Surrogate-model predictions

Within ML-predicted r2SCAN+rVV10, Nb5B6(010) (Cmmm) on top of LaSn3(110) (Pm-3m) is found to have a W_sep of 3.07 J/m^2.

Pm-3m YbPd(110) on Pm-3m SmRh(111) was studied in ML-predicted r2SCAN+rVV10, where its W_sep equals 2.43 J/m^2.

Within ML-predicted r2SCAN+rVV10, ScGe(001) (Cmcm) on top of Dy2O2Te(101) (I4/mmm) (remark: this method failed a lab check: work of separation) is found to have a W_sep of 1.15 J/m^2.

BaAg2(112) (Imma) on top of TmNiSb(110) (F-43m) was studied in ML-predicted r2SCAN+rVV10 (remark: this method failed a lab check: work of separation), where its W_sep equals 1.59 J/m^2.

Within ML-predicted r2SCAN+rVV10, ZrGe2(021) (Cmcm) on top of CoAl(100) (Pm-3m) is found to have a W_sep of 4.22 J/m^2.

TaSi2(0001) (P6_422) on top of SrMg2N2(0001) (P-3m1) was studied in ML-predicted r2SCAN+rVV10 (remark: this method failed a lab check: work of separation), where its W_sep equals 1.74 J/m^2.

Nb5Te4(100) (I4/m) on top of TiRu(111) (Pm-3m) was studied in ML-predicted r2SCAN+rVV10, where its W_sep equals 2.46 J/m^2.

RuP2(010) (Pnnm) on top of LiCl(100) (Fm-3m) was studied in ML-predicted r2SCAN+rVV10, where its W_sep equals 0.29 J/m^2.

Cmc21 Gd3GaO6(110) on Pm-3m K3OI(110) was studied in ML-predicted r2SCAN+rVV10, where its W_sep equals 1.13 J/m^2.

CoGe2(111) (Cmce) on top of Co2FeAl(111) (Fm-3m) was studied in ML-predicted r2SCAN+rVV10, where its W_sep equals 3.51 J/m^2.

Within ML-predicted r2SCAN+rVV10, MoO2(100) (P4_2/mnm) on top of Rh(110) (Fm-3m) is found to have a W_sep of 2.16 J/m^2.

Within ML-predicted r2SCAN+rVV10, MnF2(100) (P4_2/mnm) on top of KErTe2(10-14) (R-3m) is found to have a W_sep of 0.69 J/m^2.